Estimates, from a fitted model

For each compound: ML-estimated band gap [eV]; ML-estimated formation enthalpy [eV/at.]; ML-estimated shear modulus [GPa]; ML-estimated compression modulus [gigapascals]; ML-estimated coefficient of thermal conductivity [W/(cm K)]
Cr₁.₉₂Ga₀.₀₈S₃: 1.1, -0.90, 47.6, 78, 0.034
BiTe₃: 0.16, -0.12, 16.2, 33.0, 0.056
Rb₇NbSb₀.₀₁As₃.₉₉: 1.2, -0.58, 7.3, 17.3, 0.0062
AgHSeO₄: 3.4, -0.74, 9.9, 35.7, 0.011
BaYAgO₃: 3.4, -2.66, 37.8, 91, 0.020
Al₀.₉₂Fe₀.₀₈C₂H₆TeBr₃: 2.4, -0.45, 4.80, 9.1, 0.012
YCd₄GaTe₇: 1.3, -0.66, 14.9, 34.3, 0.0077
Ba₃Fe₂N₄: 0.31, -0.70, 27.2, 60, 0.033
Eu2SmGaSe5: 1.8, -1.83, 24.7, 48.7, 0.009
SrGe₀.₀₁Si₀.₉₉O₃: 6.9, -3.39, 49.5, 93, 0.025
Sr₃B₂N₄: 3.5, -1.22, 30.4, 72, 0.033
Au₀.₀₃Ag₀.₉₇BiS₂: 1.0, -0.25, 16.8, 54, 0.0034
CaZrO0.2S2.8: 2.2, -2.13, 38.7, 77, 0.015
Bi₁₃S₁₇Ag₃: 0.72, -0.30, 17.4, 44.3, 0.0069
AuI3In: 2.0, -0.44, 7.3, 14.7, 0.0043
FeBr₀.₄I₁.₆: 4.6, -0.48, 9.3, 18.6, 0.013
Zr(SeO₄)₂: 4.6, -1.56, 35.1, 63, 0.034
Ge₂Sb₂P₄Se: 0.9, -0.13, 22.9, 37.4, 0.026
Sb₂Se₅: 1.3, -0.17, 11.8, 20.8, 0.010
Tl0.99K0.01TbTe2 (R-3m): 0.9, -1.17, 19.5, 32.4, 0.009
BaCu₀.₄FTeV₀.₆: 1.4, -2.24, 26.5, 50.0, 0.016
AgAs₂N₆: 3.0, 0.55, 15.3, 29.6, 0.026
Eu₁.₂Ba₀.₈B₅BrO₉: 3.3, -2.89, 37.8, 71, 0.032
KFe₂GaO₅: 2.1, -1.92, 49.1, 112, 0.053
La2Tm3Fe3SeO11: 1.8, -2.96, 54, 133, 0.019
Fe₃ZnTa₂O₉: 2.1, -2.30, 59, 165, 0.024
Na₃Gd(SbS₄)₂: 2.0, -1.00, 12.6, 27.6, 0.009
Ag2LiSn2F14: 2.2, -2.14, 13.4, 22.8, 0.015
La₀.₁Sc₄.₉NO₁₀: 3.9, -3.30, 65, 158, 0.034
orthorhombic KGa₇Se₁₁ (Cmce, #64): 2.4, -0.86, 17.7, 33.9, 0.013
Ca₂NiCrO₆: 1.2, -2.37, 57, 133, 0.027
K₁.₈Na₀.₂NiO₂: 2.3, -1.41, 14.6, 34.6, 0.022